Estimated by a model fitted to DFT

Task: estimate the estimated HSE06 hybrid DFT result for Re_Hf–Ba_Hf in m-HfO2 (remark: shallow levels aren't counted).
Answer: transition level above valence band (+2/+1) 0.72 eV